# Output of a DFT surrogate for materials that may not exist (not first-principles results)

ML-r2SCAN+rVV10 gives amorphous In51Zn25Ga16Sn8 oxide (remark: a learned potential made the glass) a formation energy per atom of -1.76 eV per atom.
ML-DFT (r2SCAN) gives B in Ir at 400 K a grain-boundary segregation free energy ΔG_seg of -1.69 eV.
ML-r2SCAN+rVV10 gives cubic TlBr(110) grown on antifluorite Na2O(111), fit 3 (remark: this method failed a lab check) a W_sep of 0.44 J/m².
ML-HSE06 + spin-orbit coupling predicts that Al0.1875Ga0.8125As/AlAs0.3125P0.6875 on GaAs(001) (remark: this method failed a lab check) has a CBM of AlAs0.3125P0.6875 relative to Al0.1875Ga0.8125As of -0.35 eV.
ML-DFT (r2SCAN) gives tetragonal Ni2Co (110) [I4/mcm, tetragonal] an electron work function of 4.54 eV.
ML-r2SCAN+U predicts that monoclinic La2NiO3(O2) [Cc, monoclinic] has a predicted bandgap of 0.65 eV.
ML-DFT (r2SCAN) predicts that tetragonal Nb5MgSb2 (001) [I4/mcm, tetragonal] has an electron work function of 3.68 eV.
ML-r2SCAN with HSE06 band edges predicts that PdCoO2 on GaN(000-1) (remark: this method failed a lab check) has a barrier height Φ_Bn of 1.49 eV.
ML-DFT (r2SCAN) predicts that tetragonal MgRhAg2 [I4/mmm, tetragonal] has a bulk modulus B_0 of 116 GPa.
ML-r2SCAN and r2SCAN+rVV10 gives triclinic C11H8BrNO3 [P-1, triclinic] a clamped-ion dielectric permittivity ε(∞) of 3.15.
ML-DFT (r2SCAN) predicts that amorphous Si3Te40Se57 (remark: a learned potential made the glass) has a dielectric constant κ (static) of 19.6.
ML-DFT (r2SCAN) gives a-Si0.79La0.17Sc0.04OxNy (N/(N+O) = 0.06) (remark: a learned potential made the glass) a predicted band gap (tail states included) of 3.91 eV.